{"formula": "amorphous AlO0.6N0.6 in contact with Ge", "xc": "ML-r2SCAN with hybrid band edges", "remark": "a learned potential made the glass; this method failed a lab check", "electron barrier [eV]": 2.00}
{"formula": "amorphous Zr0.7Er0.3O1.85 in contact with GaN", "xc": "ML-r2SCAN with hybrid band edges", "remark": "a learned potential made the glass; this method failed a lab check; 4f levels left out", "electron barrier [eV]": 1.41}
{"formula": "amorphous Nb0.9Ge0.1O2.45 in contact with 4H-SiC", "xc": "ML-r2SCAN with hybrid band edges", "remark": "a learned potential made the glass; this method failed a lab check", "electron barrier [eV]": -0.10}
{"formula": "amorphous Dy0.7Ga0.3O1.5 in contact with Si", "xc": "ML-r2SCAN with hybrid band edges", "remark": "a learned potential made the glass; this method failed a lab check; 4f levels left out", "electron barrier [eV]": 1.22}
{"formula": "amorphous Pr0.7Ga0.3O1.5 in contact with 1L-MoS2", "xc": "ML-r2SCAN with hybrid band edges", "remark": "a learned potential made the glass; this method failed a lab check; 4f levels left out", "electron barrier [eV]": 3.20}
{"formula": "amorphous P0.6Sn0.4O2.3 on monolayer WS2", "xc": "ML-r2SCAN with hybrid band edges", "remark": "a learned potential made the glass; this method failed a lab check", "electron barrier [eV]": 0.12}
{"formula": "amorphous Zn0.7La0.3O0.84N0.21 on GaN", "xc": "ML-r2SCAN with hybrid band edges", "remark": "a learned potential made the glass; this method failed a lab check", "electron barrier [eV]": 0.03}
{"formula": "amorphous Mg0.9La0.1O0.64N0.27 on Ga2AsSb", "xc": "ML-r2SCAN with hybrid band edges", "remark": "a learned potential made the glass; this method failed a lab check", "electron barrier [eV]": 1.19}